ML-r2SCAN+rVV10 predicts that LiTlCl₄ (space group P2₁/c) has a K0 of 17.2 GPa.

ML-r2SCAN meta-GGA predicts that Ag₂ZrBr₆ (space group C2/c) has a hole effective mass of 2.12 m₀.

ML-r2SCAN meta-GGA predicts that the InAlP₂(001)–TaNi₃ interface has an interfacial energy per unit area (γ_int) of 0.66 J/m².

an ML model of a learned potential predicts that a-Se₀.₄₆Ge₀.₃Sb₀.₁₅Ga₀.₀₉ has a density of 4.94 g/cm³.

ML-r2SCAN+rVV10 with HSE06 band edges predicts that fluorite CaF₂(110) on a rhombohedral CdCN₂(112̄0) substrate, lattice match 3 has a valence band offset Ev(film) − Ev(substrate) of -3.99 eV.

ML-r2SCAN with HSE06 band edges predicts that a missing W atom in kiddcreekite Cu₆SnWS₈ (remark: further charges may be stable) has an E(0/-1) - E_VBM of 0.94 eV.

ML-r2SCAN meta-GGA gives PbBiVO₅ (space group C2/m) a low-frequency dielectric constant of 33.5.

ML-r2SCAN+rVV10 with HSE06 band edges gives monoclinic Ni₃Sn₄(001) on cubic La₂O₃(110) (remark: this method failed a lab check) an Ec − EF at the interface of 1.74 eV.

ML-r2SCAN meta-GGA gives Ba₃Ce₅Sn₆Rh₃ (space group P4/nmm) a bare plasma frequency ωpl of 1.31 eV.

ML-r2SCAN+rVV10 with HSE06 band edges gives Fe(110) on YPO4(100) (zircon structure) an Ec − EF at the interface of 3.46 eV.

ML-r2SCAN meta-GGA gives Li₂CaInMgAlN₄ (space group P2₁/m) a shear modulus of 84 GPa.

ML-r2SCAN+D3 gives amorphous Ge23As2Te69Se6 (remark: a learned potential made the glass) a predicted Eg (without band tails) of 0.97 eV.

ML-r2SCAN meta-GGA gives Ba₃Ag₂N (space group C2/c) a predicted band gap Eg of 0.00 eV.

ML-r2SCAN meta-GGA predicts that the Ga₂AsSb(001)–Cu interface has an interfacial energy per unit area (γ_int) of 0.95 J/m².

ML-r2SCAN meta-GGA gives DyIn₃O₆ (space group Cmmm) a K0 of 167 GPa.

ML-r2SCAN meta-GGA gives amorphous Ni33Cu15Al33P19 (remark: a learned potential made the glass) a density of 5.61 g/cm³.

ML-r2SCAN meta-GGA predicts that ordered Ba₀.₁₂₅Sr₀.₃₇₅Ca₀.₅ (space group Pmn2₁) has a shear modulus of 6.3 GPa.

an ML model of a learned potential gives a-Te₀.₆₉As₀.₃₁ a density of 5.56 g/cm³.

ML-r2SCAN+rVV10 predicts that monolayer Bi2Se3 on CoSi2(110) has an unrelaxed work of separation W_sep of 1.50 J/m².

ML-r2SCAN+rVV10 predicts that AuIn₂(111)/BiOBr monolayer has an unrelaxed work of separation W_sep of 0.28 J/m².

ML-r2SCAN+rVV10 predicts that RbMgInAs₂ (space group C2/m) has a hole effective mass of 0.90 m₀.

ML-r2SCAN meta-GGA gives Ag₃AsSe₃ (space group P2₁/c) a r2SCAN-calculated ε_inf of 9.2.

ML-r2SCAN+rVV10 predicts that FeS2O5 (space group C2/c) has a predicted band gap Eg of 1.07 eV.

ML-r2SCAN with HSE06 band edges predicts that O on N's site in SrBe2N2 (space group I4/mcm) (in the growth that favours it most) (remark: further charges may be stable) has a formation energy ΔEf with the Fermi level at the center of the bandgap of -0.45 eV.

ML-r2SCAN meta-GGA gives crystalline W3ZrN4 on amorphous HfSiO4 with 7 O/nm² between them (remark: a learned potential made the glass; this method failed a lab check) a Φm,eff of 5.21 eV.

ML-r2SCAN+rVV10 gives a-Al₀.₆₁Ti₀.₃Hf₀.₀₉O₁.₇ (remark: a learned potential made the glass) a formation energy of -3.30 eV per atom.

an ML model of an optimally tuned hybrid with spin-orbit coupling gives TlCO2 (space group I4/mcm) a predicted band gap Eg of 3.75 eV.

ML-r2SCAN meta-GGA gives a (110) slab of Hf₃Al₂ (space group P4₂/mnm) a surface formation energy of 2.05 J/m².

ML-r2SCAN+rVV10 predicts that amorphous Si44Mg42B14 oxynitride with 69% N (remark: a learned potential made the glass) has a formation energy of -1.65 eV per atom.

ML-r2SCAN meta-GGA gives a (211) slab of CrNiPt₂ (space group P4/mmm) a surface formation energy of 2.16 J/m².

ML-r2SCAN meta-GGA predicts that Cr3Si7IrAu2 (space group R3) has a predicted band gap Eg of 0.00 eV.

ML-r2SCAN meta-GGA predicts that Sm4In2GaGe3 (space group P3m1) (remark: 4f levels left out) has a predicted band gap Eg of 0.00 eV.